Estimates, from a fitted model

Each compound, then its ML-estimated highest phonon frequency ω_max [cm⁻¹]
ReC4O4 [P21/c], 2100
Fe$_{6}$Ca$_{2}$Se$_{2}$O$_{17}$, 880
ScCoSe4, 290
RbSeCP, 1600
Fe$_{2}$BaSb$_{2}$, 230
IrCuS$_{2}$, 430
ZnCu2O2 [I41/amd], 640
CuLiN$_{2}$, 1200
AlI7Sn2, 280
Sr$_{0.75}$Ba$_{0.25}$ZnO$_{2.62}$, 670
Hf$_{3}$Ba$_{2}$SiP$_{2}$O$_{15}$, 1200
Cs$_{2}$AgBiBr$_{5.23}$I$_{0.77}$, 170
Sr$_{2}$RbIO$_{6}$, 730
BaDyZn2O5, 660
CaHfF6, 630
Sr2Co3Ag3Te2Se6, 240
Ba$_{2}$Nd$_{0.27}$Mn$_{0.73}$MoO$_{6}$ [No. 225], 790
YO$_{3}$Rh [No. 62], 640
Ge$_{3}$Al, 300
Ba$_{0.75}$Sr$_{0.25}$Si$_{2}$, 470
GdBaBr, 120
FeNa$_{4}$S$_{4}$, 400
Ti$_{3}$Cs$_{2}$O$_{8}$ [No. 100], 900
Al$_{0.94}$Ga$_{0.06}$, 330